Machine-learning estimates, not calculations

Task: estimate the ML-predicted HSE06 result for Mg substituting for C in the first coordination shell of substitutional Cl on the C site in 3C-SiC (remark: shallow levels aren't counted).
Answer: charge transition level (+2/+1) below the conduction band minimum 1.56 eV

Q: What does surrogate HSE06 give for a complex of Nb on the Hf site and S on the O site in ferroelectric orthorhombic HfO2 (remark: shallow levels aren't counted)?
A: The +3/+1 level below the conduction band minimum is 4.31 eV.